## rhombohedral SrHf2(CN2)2N2 (space group R-3m, No. 166)
ML-HSE06 results
estimated energy band gap: 3.47 eV

## monoclinic K4Mg2Si7P16 (space group C2/m, No. 12), temperature: 300
ML-r2SCAN+rVV10 results
isotropic average of the lattice thermal conductivity tensor at room temperature without isotopic disorder (phonon Boltzmann equation, r2SCAN meta-GGA): 2.36 W/(m·K)

## orthorhombic CsCaV8F19 (space group Immm, No. 71)
ML-r2SCAN+U results
estimated energy band gap: 2.40 eV

## Rh2S3(100)/RbNdS2(10-14), coincidence cell 2
ML-r2SCAN+rVV10 results
remark: this method failed a lab check
ideal work of separation (W_sep): 0.85 J/m^2

## Zr10InSi2Rh8 (space group C2/m), Rh and In on each other's sites, charge: 0
ML-r²SCAN results
energy cost of swapping two nearby atoms: 0.71 eV

## rhombohedral TlCeH2Br8 (space group R3m, No. 160)
ML-r2SCAN+rVV10 results
heat of formation: -0.92 eV/atom

## triclinic Zr8Ta (space group P-1, No. 2)
ML-r²SCAN results
heat of formation: 0.09 eV/atom

## triclinic AgPbF6 (space group P-1, No. 2)
ML-r²SCAN results
mh*: 7.7 m_e

## orthorhombic Cs3FeS3 (space group Cmce, No. 64), (010) slab
ML-r2SCAN+rVV10 results
surface energy per unit area: 0.23 J/m^2

## crystalline Zr3Sn/a-HfO2
ML-r²SCAN results
remark: a learned potential made the glass; this method failed a lab check
EWF: 3.56 eV

## tetragonal YNi2Ge2 (space group I4/mmm, No. 139)
ML-PBEsol results
room-temperature resistivity: 20.4 μΩ cm

## cubic Ag63Sn (space group Fm-3m, No. 225)
ML-r²SCAN results
shear modulus: 28.0 GPa

## ZnP2(001)/Cu2ZnGeSe4(101)
ML-r2SCAN+rVV10 results
remark: this method failed a lab check
ideal work of separation (W_sep): 0.73 J/m^2

## ScRu/AlAs(001) Schottky contact
ML-r²SCAN results
interfacial energy: -0.11 J/m^2

## hexagonal KLi(NH2)2 (space group P6_222, No. 180)
ML-r²SCAN results
mh*: 4.2 m_e

## Ca5Sb2B12 (space group P2/m)
ML-HSE06 results
estimated energy band gap: 0.00 eV